{"formula": "interface of Al0.9375Ga0.0625As0.125Sb0.875 with In0.5625Ga0.4375As0.8125Sb0.1875 on a (001) InAs substrate", "xc": "ML-HSE06 + spin-orbit coupling", "remark": "this method failed a lab check", "hole barrier from the first layer into the second [eV]": -0.09}
{"formula": "Sr(IO3)2·H2O", "sg": "P21/c", "case": "at 300 K", "xc": "ML-r²SCAN", "isotopically pure lattice thermal conductivity [W/(m K)]": 1.44}
{"formula": "BS", "sg": "R-3m, #166", "xc": "ML-r²SCAN", "electronic permittivity by r2SCAN": 5.94}
{"formula": "NaNdGeO4", "sg": "Pbcn", "case": "at 300 K", "xc": "ML-r²SCAN", "isotopically pure lattice thermal conductivity [W/(m K)]": 2.94}
{"formula": "Au3SnP7", "sg": "P21/m", "xc": "ML-r²SCAN", "static permittivity": 20.3}
{"formula": "InGaP2/a-Nb0.8Si0.2O1.6 interface", "xc": "ML-r2SCAN with hybrid band edges", "remark": "a learned potential made the glass; this method failed a lab check", "electron barrier [eV]": 0.74}
{"formula": "Pt3Ni4Ge2 (platinum nickel germanide)", "sg": "P-3m1, #164", "xc": "ML-r²SCAN", "shear modulus [GPa]": 53}
{"formula": "Zn2Sn2Ge2Pd3Pt", "sg": "P-4m2", "xc": "ML-r²SCAN", "predicted band gap [eV]": 0.00}
{"formula": "MgEr deposited on AlSb(001)", "xc": "ML-r²SCAN", "interface energy [J/m²]": -0.69}
{"formula": "K3Sb (potassium antimonide)", "sg": "Fm-3m, #225", "case": "Sb vacancy (V_Sb)", "xc": "ML-DD-RSH-CAM", "remark": "further charges may be stable", "transition level above valence band (+1/0) [eV]": 1.86}
{"formula": "SrPb6Ir intermetallic", "sg": "C2/c, #15", "case": "pair of Pb_Sr and Sr_Pb antisite defects, charge: 0", "xc": "ML-r²SCAN", "energy to exchange two nearby atoms [eV]": 0.63}
{"formula": "K3MgTeAs3O10", "sg": "P2_1, #4", "xc": "ML-r2SCAN+rVV10", "shear modulus [GPa]": 21.3}
{"formula": "PdPb2 deposited on AlN(0001)", "xc": "ML-r2SCAN with HSE06 band edges", "remark": "this method failed a lab check", "electron barrier [eV]": 2.30}
{"formula": "Rh5Zn4Sn", "sg": "P-3m1", "xc": "ML-r²SCAN", "bulk modulus [GPa]": 193}
{"formula": "BSeF", "sg": "C2/m, #12", "case": "(010) facet, from the bulk band edges", "xc": "ML-r²SCAN", "ionization potential [eV]": 6.40}
{"formula": "crystalline Ru3BeN4 on amorphous ZrO2 with 2 O/nm² between them", "xc": "ML-r²SCAN", "remark": "a learned potential made the glass; this method failed a lab check", "effective work function [eV]": 4.42}